Properties predicted by machine learning for real and hypothetical materials (not simulated directly).

We ran ML-r2SCAN on ZrPt3Mn8 [Cm, #8] and found that its Young's modulus is 163 GPa.